Approximate values from a learned model:

ML-r2SCAN+rVV10 with HSE06 band edges run on SrSe (strontium selenide) [Fm-3m], point defect Li(i) (remark: further charges may be stable) finished: transition level above valence band (+1/0) = 3.01 eV
ML-r2SCAN+rVV10 with HSE06 band edges run on yttrium disilicate (110) with a platinum(111) overlayer finished: electron barrier = 3.32 eV
ML-r2SCAN with HSE06 band edges run on In2AsP(001) contacted by YIn3 (remark: this method failed a lab check) finished: electron barrier = -0.38 eV
ML-r2SCAN run on Nb3Lu on amorphous ZrO2 with 2 O/nm² between them (remark: a learned potential made the glass; this method failed a lab check) finished: effective work function = 3.62 eV
an ML model of a dielectric-dependent hybrid+SOC run on β-Al0.5Lu0.5GaO3/β-Al1.25Ga0.75O3 on β-Al0.75In0.5Ga0.75O3(−201) (remark: this method failed a lab check) finished: electron barrier from the first layer into the second = 0.24 eV
ML-PBEsol run on Pd5PbSi (palladium lead silicide) [P4/mmm] finished: bulk modulus = 168 GPa
ML-r2SCAN run on La12Y3Mg2CoSn [P63/mmc], neutral point defect Va(Mg), in the magnesium-rich limit finished: formation energy = 1.36 eV
ML-r2SCAN+rVV10 run on cubic LaZn(100) on tetragonal bismuth oxychloride (001) (remark: this method failed a lab check) finished: work of separation = 1.25 J/m²
ML-r2SCAN run on ScB3O6 [P63/m], at T = 300 K finished: isotopically pure lattice thermal conductivity = 4.7 W/(m K)
ML-r2SCAN run on Nb3Co3C2N2 [P2/m] finished: phonon-limited resistivity at 300 K = 66 μΩ cm
ML-r2SCAN+rVV10 with HSE06 band edges run on fcc silver(100)/monoclinic barium dititanate (001) interface (remark: this method failed a lab check) finished: electron barrier = 1.29 eV
ML-r2SCAN run on Sr4Nb2O9 (strontium niobium oxide) [P-3c1] finished: mean electron effective mass = 3.2 m_e